{"compound": "ScCu2Ga on top of GaN(000-1)", "method": "ML-r2SCAN with HSE06 band edges", "remark": "this method failed a lab check", "Schottky barrier height for electrons [eV]": 0.53}
{"compound": "HfSi on top of ZnO(0001)", "method": "ML-r2SCAN with HSE06 band edges", "remark": "this method failed a lab check", "Schottky barrier height for electrons [eV]": -0.86}
{"compound": "Rh3Se8 on top of AlGaAs2(001)", "method": "ML-r2SCAN with HSE06 band edges", "remark": "this method failed a lab check", "Schottky barrier height for electrons [eV]": 1.03}
{"compound": "ZrZn2 on top of ZnO(10-10)", "method": "ML-r2SCAN with HSE06 band edges", "remark": "this method failed a lab check", "Schottky barrier height for electrons [eV]": -0.33}